Machine-learning estimates, not calculations

estimated hybrid DFT (HSE06) run on 4H-silicon carbide, B_Si-Cr_i pair finished: binding energy (isolated defects minus complex) for B_Si⁻ + Cr_i²⁺ ⇌ (B_Si-Cr_i)⁺ = 2.33 eV
estimated hybrid DFT (HSE06) run on m-hafnium dioxide, Mg_Hf-Co_i pair finished: binding energy (isolated defects minus complex) for Mg_Hf²⁻ + Co_i³⁺ ⇌ (Mg_Hf-Co_i)⁺ = 2.59 eV